Estimated by a model fitted to DFT

ML-estimated r²SCAN+rVV10 run on fcc Cu(111)/tetragonal Mo₃B₂(100) stack finished: work of separation W_sep = 4 J/m²
ML-estimated r²SCAN+rVV10 run on tetragonal InGaSb₂(112) [zincblende (110)]/cubic C(110) stack finished: work of separation W_sep = 2.6 J/m²
ML-estimated r²SCAN+rVV10 run on cubic Co₂MnSi(111)/orthorhombic KCuO₂(010) stack (remark: this method failed a lab check: work of separation) finished: work of separation W_sep = 0.6 J/m²
ML-estimated r²SCAN+rVV10 run on tetragonal FePt(001)/monoclinic YTaO₄(001) stack (remark: this method failed a lab check: work of separation) finished: work of separation W_sep = 1.8 J/m²